Surrogate-model predictions

estimated HSE06 predicts that the beryllium–chromium complex (Be_{Al}–Cr_{i}) in AlN (aluminum nitride) has a pairing energy (Be_{Al}′ + Cr_{i}^× → (Be_{Al}-Cr_{i})′, isolated defects minus complex) of 0.69 eV.